Estimates, from a fitted model

Columns: ML-estimated static dielectric constant; ML-estimated Debye temperature Θ_D [K]; ML-estimated bulk modulus B [GPa]; ML-estimated thermal conductivity [W/(m K)]
Ca₃Zn₂Ta₄O₁₅: 26 387 127 1.52
Mn0.9Co0.1V2O6: 15 423 79 3.35
PbTi₀.₃₆Sn₀.₆₄O₃ [P4mm]: 610 311 106 2.30
FeSeO₄: 11 369 55 3.57
LaHfTaO₆: 36 408 149 2.79
Zn₃Hg₂Te₅: 14 177 45.8 1.14
Ni₃V₂S₈: 12 306 41.1 2.67
LiNiF₃ [Pnma]: 7.2 518 81 3.89
Ag₂Cs₂Nd₄Nb₂O₁₃: 25 326 103 0.93
SmSc0.8Fe0.2O3: 24 497 177 2.59
TeCo₂O₄: 11 372 92 2.22
La₅O₄(SO₃)₂Cl₃: 12 324 80 2.41
CaLa₂PdO₆: 19 393 133 2.67
Na₂PdCr₄O₈: 10 520 142 4.55
LuP₀.₉₅V₀.₀₅O₄: 8 480 164 8.3
Al₀.₉₅In₀.₀₅N: 9 879 202 30.4
La₆O₁₂W: 24 370 127 2.16
LiP₃H₂O₉: 5.5 447 33.0 1.78
Gd₂CuGe₂S₂O₁₄: 8 385 73 2.83
CsPrTa₂O₇: 51 344 88 1.39
NiSnTa₂O₈: 21 473 203 3.85
Sr4ErB3O10 [Cm]: 10 409 84 1.59
Na₁.₁₄Mg₁.₆₃Co₀.₂Al₄.₇₄Si₁.₂₃O₁₂: 7.4 635 120 3.21
SrZrTa₂O₈ [P2/c]: 24 425 140 2.25
Hf₃PtO₈: 18 417 215 5.3
Na₀.₄₄Ag₁.₅₆MoO₄: 9 234 66 0.87
Li₀.₆₆Co₀.₂₅Ni₀.₇₅O₂: 12 477 116 4.54
Cu3I2O4Pb2 [I4/mmm]: 16 172 44.7 1.14
RbAgMoO₄: 7.5 191 34.7 0.86
Zn₃Cr₂S₆O₁₈: 7.4 344 37.0 2.13
MgTiV2O8 [P2/c]: 17 538 126 2.82
KEu(SO₄)₂: 8 336 50 3.21